According to ML-r2SCAN meta-GGA, CaPuAl$_{13}$FeNi$_2$ in R$\bar{3}$m has a plasma energy of 2.23 eV. At the ML-r2SCAN with HSE06 band edges level, Pd on V's site in Ni2VO2(AsO4) in P-1 (remark: further charges may be stable) shows a charge-state transition level (-/0) referenced to the VBM of 1.87 eV. At the ML-r2SCAN meta-GGA level, CaYIr$_4$Ge$_4$ in P4/m shows a plasma energy of 3.45 eV. According to ML-r2SCAN meta-GGA, a-SiO$_2$/a-HfO$_2$ (oxide layer: 50% Bi + 50% Yb) (remark: a learned potential made the glass; this method failed a lab check; the HfO2 is largely crystalline) has a ΔV$_{th}$ of -0.540 V. At the ML-r2SCAN meta-GGA level, amorphous Hf14Ga5Te81 (remark: a learned potential made the glass) shows a static dielectric constant ε$_0$ of 28.0. At the ML-r2SCAN meta-GGA level, the (001) surface of Nb2PtSn in P4/mmm shows a γ$_{surf}$ of 1.75 J/m2. According to ML-r2SCAN meta-GGA, a (100)-oriented surface of SrNiN$_2$ in P2$_1$/c (from the bulk band edges) has an E$_{vac}$ − E$_{VBM}$ of 2.28 eV. At the ML-r2SCAN meta-GGA level, a (10$\bar{1}$)-oriented surface of Sr$_3$CaRu$_2$O$_9$ in P2$_1$/c shows an E$_{vac}$ − E$_{VBM}$ of 4.69 eV.